Estimates, from a fitted model

Each compound, then its ML-estimated band gap E_g [electronvolts]
Cd3.68Sb3Ni0.32 | 0.36
Pb0.71Sn0.29Se (lead tin selenide) | 0.08
BaLi2SnS3.98Se0.02 | 3.05
Ba0.98Cd0.02O (barium cadmium oxide) | 4.19
Cs2P1.8Ge0.2PdSe6 | 1.60
orthorhombic Tl8SiTe6 [Pmn21, orthorhombic] | 0.71
Ag3.02Ba6Sn3.98S16 (silver barium tin sulfide) | 1.98
Cu0.5GePb1.75Te0.24S3.76 | 1.48
Al2Sn2O7 | 4.83
Rb2ZnF4 (rubidium zinc fluoride) | 7.52
CsPBaO4 | 6.89
Ba2Al0.3As1.7Se5 | 1.54
cubic LaIn2GaP4 (lanthanum indium gallium phosphide) [F-43m, cubic] | 1.35
tetragonal Rb4PbSe1.5S1.5 [P4/ncc, tetragonal] | 2.04
Li3InBr6 | 3.92
SrCuSeCl | 2.69